Ca2ThSi8O20 [I422], Sr on Ca's site, in the growth that favours it most by ML-r2SCAN with HSE06 band edges (remark: further charges may be stable) → formation energy with Fermi level in mid gap 0.15 eV